A fitted model's guesses for real and hypothetical materials:

## amorphous Sb21Ge12Te67
ML-r2SCAN+D3 results
remark: a learned potential made the glass
formation energy per atom: 0.03 eV atom⁻¹

## amorphous arsenic-tellurium-selenium (24 at.% As, 63 at.% Te and 13 at.% Se)
ML-r2SCAN+D3 results
remark: a learned potential made the glass
formation energy per atom: 0.10 eV atom⁻¹

## amorphous Si21.7Y10.2Al7.5O41.8N18.8
ML-DFT-r2SCAN results
remark: a learned potential made the glass
formation energy per atom: -2.56 eV atom⁻¹

## amorphous arsenic-selenium (12 at.% As and 88 at.% Se)
ML-r2SCAN+D3 results
remark: a learned potential made the glass
formation energy per atom: 0.06 eV atom⁻¹

## amorphous Si26.6La12.5O38.3N22.5
ML-DFT-r2SCAN results
remark: a learned potential made the glass
formation energy per atom: -2.46 eV atom⁻¹

## amorphous Si31.4Y2.4O66.3
ML-DFT-r2SCAN results
remark: a learned potential made the glass
formation energy per atom: -2.97 eV atom⁻¹

## amorphous Si18.9Al12.7Ta4.7O53.5N10.2
ML-DFT-r2SCAN results
remark: a learned potential made the glass
formation energy per atom: -2.62 eV atom⁻¹

## amorphous germanium-silicon-arsenic-tellurium-selenium (13 at.% Ge, 20 at.% Si, 16 at.% As, 42 at.% Te and 9 at.% Se)
ML-r2SCAN+D3 results
remark: a learned potential made the glass
formation energy per atom: 0.02 eV atom⁻¹